Values estimated by a neural network for materials that may not exist:

At the ML-DFT-r2SCAN level, rhombohedral LiZr2TaC2O2 (space group R-3m) shows a bulk modulus of 170 GPa.
At the ML-DFT-r2SCAN level, rhombohedral Ti2Zr2Ba2C3 (0001) (space group R-3m) shows a surface energy of 0.32 J/m2.
According to an ML model of a dielectric-dependent hybrid with spin–orbit coupling, β-Al1.25Ga0.75O3/β-Al0.75Ga1.25O3 on β-Al1.25In0.25Ga0.5O3(010) (remark: this method failed a lab check) has an electron barrier from the first layer into the second of -0.54 eV.
According to ML-DFT-r2SCAN, trigonal MnAu2Al3 (11-21) (space group P-3m1) has a work function of 4.43 eV.
At the ML-r²SCAN+rVV10 level, a-La-Hf-Zr-O (cation ratio La:Hf:Zr = 37:34:29) (remark: a learned potential made the glass) shows a Young's modulus of 112 GPa.
According to an ML model of a dielectric-dependent hybrid with spin–orbit coupling, Ca0.5Pb0.5HfO3/KTa0.25Nb0.75O3 on SrTiO3(001) (remark: this method failed a lab check) has an electron barrier from the first layer into the second of -2.39 eV.
At the ML-DFT-r2SCAN level, neutral V_Sc in triclinic ScAl2B28 (space group P1) (in the scandium-rich limit) shows a defect formation energy of 3.24 eV.
According to ML-DFT-r2SCAN, Ge and Si on each other's sites in SiGe3O8 (space group Immm) (charge: 0) has an energy to exchange two nearby atoms of -0.20 eV.